# A fitted model's guesses for possibly hypothetical materials (not calculations)

With ML-DFT-HSE06, we obtain for a W-for-Nb substitution (W_Nb) in NbLaCa2O6 (Pc) (remark: further charges may be stable) a (+/0) donor level above the valence band of 3.91 eV.

With ML-r2SCAN+rVV10, we obtain for amorphous Ti-Nb-Si-O (cation ratio Ti:Nb:Si = 51:35:14) (remark: a learned potential made the glass) a density of 3.88 g/cm^3.

Calculations on the (01-18) surface of Sn2Al3Ge (R-3m) with ML-DFT-r2SCAN yield a surface energy γ of 0.65 J/m².

With ML-DFT-r2SCAN, we obtain for CuTbS2 (P2_1/c) a static ε_r of 17.1.

Calculations on SrIr2H6 (Fd-3m) with ML-DFT-HSE06 yield an estimated electronic band gap of 0.00 eV.

With ML-DFT-r2SCAN, we obtain for Sc2GaN (R-3m) a G-modulus of 77 GPa.

With ML-DFT-HSE06, we obtain for NbZnO3F (C2/m) an estimated electronic band gap of 5.55 eV.

With ML-DFT-r2SCAN, we obtain for Mg2TeS4 (Fdd2) a hole effective mass of 0.78 m_0.